Machine-learning estimates, not calculations

the P6₃/mmc Os(0001)/F-43m GaAs(111)A interface was studied in surrogate r2SCAN+rVV10 (remark: this method failed a lab check: work of separation), where its work of separation equals 2.11 J/m². Within surrogate r2SCAN+rVV10, I-42d ZnSnP2(110) on Pm-3m TlCl(110) is found to have a work of separation of 0.6 J/m². Pt(111) on brookite-type TiO₂(001) was studied in surrogate r2SCAN+rVV10 (remark: this method failed a lab check: a work of adhesion's change between two substrates), where its work of separation equals 1.18 J/m². Within surrogate r2SCAN+rVV10, the Fm-3m GdSb(100)/I4₁md NbAs(001) interface is found to have a work of separation of 2.64 J/m². the I4₁/a CaZnF₄(001)/Fm-3m SrPo(100) interface was studied in surrogate r2SCAN+rVV10, where its work of separation equals 0.63 J/m². the I4/mmm VNi₃(001)/I4₁/a SrWO₄(001) interface was studied in surrogate r2SCAN+rVV10 (remark: this method failed a lab check: work of separation), where its work of separation equals 1.39 J/m². Within surrogate r2SCAN+rVV10, Ga(010) on CaTiO3(100) (orthorhombic perovskite structure) (remark: this method failed a lab check: a work of adhesion's change between two substrates) is found to have a work of separation of 0.83 J/m². Within surrogate r2SCAN+rVV10, the R-3m CdCN₂(01-12)/Cmc2₁ Ge₂ON₂(110) interface is found to have a work of separation of 1.34 J/m². the Fm-3m Co₂FeAl(110)/I4/mmm ZrH₂(101) interface was studied in surrogate r2SCAN+rVV10, where its work of separation equals 2.78 J/m². the Fm-3m Pt(110)/R-3m NaErS₂(10-14) interface was studied in surrogate r2SCAN+rVV10 (remark: this method failed a lab check: work of separation), where its work of separation equals 2.01 J/m². the Pm-3m TiIr₃(100)/Pnma IrSi(101) interface was studied in surrogate r2SCAN+rVV10, where its work of separation equals 4.78 J/m². Within surrogate r2SCAN+rVV10, the R-3m NaInS₂(10-14)/F-43m CdTe(110) interface is found to have a work of separation of 0.28 J/m².